Neural-network predictions for possibly hypothetical materials.

1. monoclinic ReO2Cl3 (#14): ML-r2SCAN+rVV10 and r2SCAN highest infrared-active longitudinal optical mode frequency 1081 1/cm
2. monoclinic yttrium trifluoride (#8): ML-r²SCAN highest infrared-active longitudinal optical mode frequency 535 1/cm
3. trigonal BaCa2As2 (#164): ML-r2SCAN and r2SCAN+rVV10 highest infrared-active longitudinal optical mode frequency 245 1/cm
4. triclinic TlTb2NaS4 (#1): ML-r²SCAN highest infrared-active longitudinal optical mode frequency 315 1/cm
5. orthorhombic Hg2SiO4 (#70): ML-r²SCAN highest infrared-active longitudinal optical mode frequency 1008 1/cm
6. monoclinic Mg4V4O11 (#6): ML-r2SCAN+U and HSE06 highest infrared-active longitudinal optical mode frequency 787 1/cm
7. monoclinic sodium trititanate (#11): ML-r²SCAN highest infrared-active longitudinal optical mode frequency 956 1/cm
8. cubic barium orthotitanate (#227): ML-r²SCAN highest infrared-active longitudinal optical mode frequency 787 1/cm
9. orthorhombic InGa2AlSe6 (#41): ML-r²SCAN highest infrared-active longitudinal optical mode frequency 399 1/cm
10. monoclinic K2ThSeS2 (#12): ML-r2SCAN and r2SCAN+rVV10 highest infrared-active longitudinal optical mode frequency 301 1/cm
11. KMgF6 (R-3): ML-r2SCAN+U and HSE06 highest infrared-active longitudinal optical mode frequency 653 1/cm
12. monoclinic BaGaFeO4 (#5): ML-r²SCAN highest infrared-active longitudinal optical mode frequency 780 1/cm
13. monoclinic LiGaI3 (#11): ML-r2SCAN and r2SCAN+rVV10 highest infrared-active longitudinal optical mode frequency 284 1/cm
14. triclinic Rb2In2B2P4O16(OH)2 (#2): ML-r²SCAN highest infrared-active longitudinal optical mode frequency 3498 1/cm
15. tetragonal TlNa3Li12Ti4O16 (#87): ML-r²SCAN highest infrared-active longitudinal optical mode frequency 806 1/cm
16. NaTl5I3Br3 (P-3): ML-r2SCAN and r2SCAN+rVV10 highest infrared-active longitudinal optical mode frequency 159 1/cm
17. triclinic Na2AsO3Cl (#2): ML-r²SCAN highest infrared-active longitudinal optical mode frequency 937 1/cm
18. rhombohedral Cs3Lu2Br9 (#167): ML-r2SCAN and r2SCAN+rVV10 highest infrared-active longitudinal optical mode frequency 208 1/cm
19. tetragonal Tl8SeSBr4 (#82): ML-r2SCAN+rVV10 and r2SCAN highest infrared-active longitudinal optical mode frequency 208 1/cm
20. tetragonal SrPr2CdO5 (#140): ML-r²SCAN highest infrared-active longitudinal optical mode frequency 613 1/cm
21. monoclinic Na5Hf2F13 (#12): ML-r²SCAN highest infrared-active longitudinal optical mode frequency 586 1/cm
22. rhombohedral Tl3Ga5O12 (#146): ML-r²SCAN highest infrared-active longitudinal optical mode frequency 655 1/cm
23. monoclinic AlSe2F3 (#15): ML-r2SCAN+rVV10 and r2SCAN highest infrared-active longitudinal optical mode frequency 795 1/cm
24. tetragonal SnSeO (#79): ML-r2SCAN and r2SCAN+rVV10 highest infrared-active longitudinal optical mode frequency 653 1/cm
25. orthorhombic NiTe2O5 (#63): ML-r2SCAN+U and HSE06 highest infrared-active longitudinal optical mode frequency 814 1/cm
26. LaNb7O19 (P-6c2): ML-r²SCAN highest infrared-active longitudinal optical mode frequency 934 1/cm
27. orthorhombic PbGd2ZrO7 (#74): ML-r²SCAN highest infrared-active longitudinal optical mode frequency 704 1/cm
28. trigonal CaLi2S2 (#164): ML-r²SCAN highest infrared-active longitudinal optical mode frequency 458 1/cm
29. NiMo2O4(VO4)2 (P21/c): ML-r²SCAN highest infrared-active longitudinal optical mode frequency 1060 1/cm
30. triclinic scandium(III) chloride (#2): ML-r2SCAN+U+rVV10 and HSE06 highest infrared-active longitudinal optical mode frequency 393 1/cm
31. monoclinic Sr2GeTe2O2 (#11): ML-r2SCAN+rVV10 and r2SCAN highest infrared-active longitudinal optical mode frequency 707 1/cm
32. rhombohedral Tl3SbO3 (#160): ML-r2SCAN+rVV10 and r2SCAN highest infrared-active longitudinal optical mode frequency 640 1/cm